Surrogate-model predictions

- YZn(100) on a BaS₃(001) substrate: surrogate r²SCAN+rVV10 (remark: this method failed a lab check: work of separation) separation work 3.88 J/m^2
- AgInSe₂(110) on a Ba₃SiO₅(001) substrate: surrogate r²SCAN+rVV10 separation work 0.79 J/m^2
- Pd(001) on SiC(110) (zinc blende structure): surrogate r²SCAN+rVV10 (remark: this method failed its lab check) ideal work of separation (W_sep) 3.63 J/m^2
- TiSi₂(111) [Fddd] on a Hf₅Al₃N(101̄0) substrate: surrogate r²SCAN+rVV10 separation work 3.17 J/m^2
- Cd(0001) on a Pt₂B(0001) substrate: surrogate r²SCAN+rVV10 separation work 2.82 J/m^2
- Ni₃Sn₄(100) on a Ti₈Se₃(001) substrate: surrogate r²SCAN+rVV10 separation work 2.8 J/m^2
- InP(110) on an orthorhombic CaSnO₃(010) substrate: surrogate r²SCAN+rVV10 separation work 0.99 J/m^2
- P42/mnm RuO2(100) on Cmcm CrB(021): surrogate r²SCAN+rVV10 separation work 4.88 J/m^2
- HfMo₂(111) on a B₆P(011̄2) substrate: surrogate r²SCAN+rVV10 (remark: this method failed a lab check: work of separation) separation work 4.57 J/m^2
- Zr₅Te₆(101̄1) on a CoPt(001) substrate: surrogate r²SCAN+rVV10 separation work 2.33 J/m^2
- InSb(110) on a CuScS₂(112̄0) substrate: surrogate r²SCAN+rVV10 separation work 0.58 J/m^2
- I4/mmm Y2BiO2(101) on Fm-3m CaF2(111): surrogate r²SCAN+rVV10 (remark: this method failed a lab check: work of separation) separation work 0.87 J/m^2
- P63mc AlN(0001)A on P-3m1 Hf2N2S(0001): surrogate r²SCAN+rVV10 separation work 3.61 J/m^2
- K₃Sb(101̄0) on a LaYO₃(110) substrate: surrogate r²SCAN+rVV10 separation work 0.75 J/m^2
- CsAu(110) on a SrIn₂P₂(0001) substrate: surrogate r²SCAN+rVV10 separation work 1.03 J/m^2
- Pd(111) on a BiSe₂(100) substrate: surrogate r²SCAN+rVV10 (remark: this method failed a lab check: work of separation) separation work 2.43 J/m^2
- RuAl(100) on a Ta₃B₂(100) substrate: surrogate r²SCAN+rVV10 separation work 6.3 J/m^2
- FePt(100) on a NdCuS₂(001) substrate: surrogate r²SCAN+rVV10 (remark: this method failed a lab check: work of separation) separation work 2.04 J/m^2
- Cmcm BaPd(010) on Pm-3m ScPt(110): surrogate r²SCAN+rVV10 separation work 1.38 J/m^2
- Sb(0001) on an YB₁₂(100) substrate: surrogate r²SCAN+rVV10 separation work 0.97 J/m^2
- Co₂FeAl(100) on a NbB₂(0001) substrate: surrogate r²SCAN+rVV10 separation work 5.69 J/m^2
- Tm(0001) on a TiRu(110) substrate: surrogate r²SCAN+rVV10 separation work 3.63 J/m^2
- Cr₃Si(110) on an AgInSe₂(101) substrate: surrogate r²SCAN+rVV10 (remark: this method failed a lab check: work of separation) separation work 2.77 J/m^2
- AlGa₃N₄(010) [wurtzite (11-20)] on a MnTiO₃(011̄2) substrate: surrogate r²SCAN+rVV10 separation work 2.64 J/m^2
- Be(0001) on an In₂Ge₂O₇(110) substrate: surrogate r²SCAN+rVV10 (remark: this method failed a lab check: work of separation) separation work 1.86 J/m^2
- TbMg(100) on a Cu₂ZnGeS₄(110) substrate: surrogate r²SCAN+rVV10 (remark: this method failed a lab check: work of separation) separation work 3.29 J/m^2
- Co₂MnGe(100) on an Ag(100) substrate: surrogate r²SCAN+rVV10 separation work 3.26 J/m^2
- I4/mcm Ir3Si(001) on Cmc21 Bi2SiO5(100): surrogate r²SCAN+rVV10 (remark: this method failed a lab check: work of separation) separation work 2.95 J/m^2
- HfB₁₂(100) on a ScN(100) substrate: surrogate r²SCAN+rVV10 (remark: this method failed a lab check: work of separation) separation work 3.03 J/m^2
- FeB(210) on a MoC(101̄0) substrate: surrogate r²SCAN+rVV10 separation work 4.39 J/m^2
- tetragonal YSi₂(103) on a ZrTe(112̄0) substrate: surrogate r²SCAN+rVV10 separation work 1.58 J/m^2
- ZrW₂(110) on a ScSe(100) substrate: surrogate r²SCAN+rVV10 separation work 2.48 J/m^2